# Surrogate-model predictions

With ML-r2SCAN, we obtain for a (010)-oriented orthorhombic YAl3O6 surface (Ibam) (from the bulk band edges) an ionization potential of 7.85 eV.

Calculations on monolayer PdSe2 on Cu(100) with ML-r²SCAN+rVV10 with HSE06 band edges (remark: this method failed a lab check) yield an n-type barrier height of 0.89 eV.

Calculations on cubic K2MoO4 (Fd-3m) with ML-r²SCAN+U yield a me* of 7.1 m_0.

Calculations on the (021) surface of CuSO4 (Pban) (from the bulk band edges) with ML-r2SCAN yield an ionization potential of 7.81 eV.

With ML-HSE06, we obtain for an In interstitial in rhombohedral Hg3In2Se6 (R3) (remark: further charges may be stable) an E(0/+) - E_VBM of 0.92 eV.

With ML-r2SCAN, we obtain for a (100)-oriented tetragonal Li2MgSnS4 surface (I-4) a γ_surf of 0.66 J m⁻².

With ML-r2SCAN, we obtain for orthorhombic Gd2Ge2O7 (Pmma) a hole eff. mass of 3.3 m_0.

With ML-r²SCAN on a learned potential's paths, we obtain for interstitial N diffusion in cubic Ga4Sb3N (P-43m) (path: the easiest) a barrier height for migration of 1.46 eV.

With ML-HSE06+SOC, we obtain for the InGaP (In content 50%)–Hg0.3125Zn0.6875S0.6875Se0.3125 heterointerface, (001) orientation, at the in-plane lattice constant of GaAs (remark: this method failed a lab check) a CBO (Hg0.3125Zn0.6875S0.6875Se0.3125 − In0.5Ga0.5P) of -0.61 eV.

Calculations on a dilute Ga solute in Pt (Fm-3m) with ML-r2SCAN yield a solution enthalpy referenced to the pure solute element of -1.84 eV.

Calculations on Pt3Sn(111)/SnO2-terminated cubic perovskite-type BaSnO3(001) with ML-r²SCAN+rVV10 (remark: this method failed a lab check) yield an ideal work of separation (W_sep) of 1.60 J m⁻².

With ML-r2SCAN, we obtain for a (103)-oriented tetragonal Ba6Mg4In4AgRh surface (P4mm) an electron work function of 2.70 eV.

With ML-HSE06, we obtain for a Ge interstitial in rhombohedral GeSe (R3m) (remark: further charges may be stable) an E(-/0) - E_VBM of 0.52 eV.

With ML-HSE06+SOC, we obtain for the InAlAs (In content 25%)–Al0.4375Ga0.5625As0.5P0.5 heterointerface, (001) orientation, at the in-plane lattice constant of AlAs (remark: this method failed a lab check) a VBO (In0.25Al0.75As − Al0.4375Ga0.5625As0.5P0.5) of 0.06 eV.

Calculations on orthorhombic Y2BeO4 (Pnma) with ML-r2SCAN yield a static dielectric constant ε0 of 13.0.

With an ML model of the study of adsorption in HSE06+D4 (starting from r²SCAN+rVV10's structures), we obtain for a (111)-oriented orthorhombic RuNbB2 surface (Amm2) a HSE06-D4 adsorption energy of CO of -1.90 eV.

With ML-PBEsol, we obtain for ZrTi2Si2Pb4 (R3) a predicted VBM–CBM gap of 0.00 eV.

With an ML model of the study of adsorption in HSE06+D4 (starting from r²SCAN's structures), we obtain for a (113)-oriented tetragonal Al3Si2 surface (P4/mmm) a ΔE_H* (HSE06+D4) of -0.36 eV.

With ML-r2SCAN, we obtain for trigonal Ba2SnO3 (P-3m1) an ε_elec from r2SCAN of 4.61.

Calculations on Nb3Au on GaN(000-1) with ML-r2SCAN yield an interfacial energy σ of 0.76 J m⁻².

Calculations on triclinic Be3B7N7Te3 (P-1) with ML-r2SCAN yield a formation energy of -1.18 eV per atom.

Calculations on a-In0.8Ge0.2O1.6 on GaN with ML-r²SCAN with hybrid band edges (remark: a learned potential made the glass; this method failed a lab check) yield an electron injection barrier of -1.25 eV.

Calculations on tetragonal BaO (P4/nmm) with ML-HSE06 yield an optical dielectric constant of 3.71.

With ML-HSE06, we obtain for a Cl atom occupying an O lattice site in 2H delafossite AgAlO2 (remark: further charges may be stable) an E(0/+) - E_VBM of 2.79 eV.

Calculations on monoclinic Fr2NaCoF6 (C2/m) with ML-r²SCAN+U yield a predicted VBM–CBM gap of 2.46 eV.

With ML-r2SCAN, we obtain for the (21-30) surface of LaZn5 (P6/mmm) a γ_surf of 1.19 J m⁻².

With ML-r²SCANh, we obtain for PPbWO6 (C2) a static dielectric constant ε0 of 23.9.

With ML-r²SCAN+rVV10, we obtain for triclinic Cs3Sn2Bi2P (P1) a me* of 0.60 m_0.

Calculations on tetragonal CaZrSb (I4/mmm) with ML-PBEsol yield a predicted VBM–CBM gap of 0.00 eV.

Calculations on monoclinic CaHg2Cd2Se5 (Cm) with ML-r²SCAN and r²SCAN+rVV10 yield an optical dielectric constant of 7.23.

Calculations on monoclinic La2Ni2Si (C2/c) with ML-r2SCAN yield a modulus of elasticity in shear of 24.0 GPa.

With ML-r²SCAN+rVV10, we obtain for Sn2CuTe4 in bilayer form (remark: this method failed a lab check) an interfacial work of separation of 0.366 J m⁻².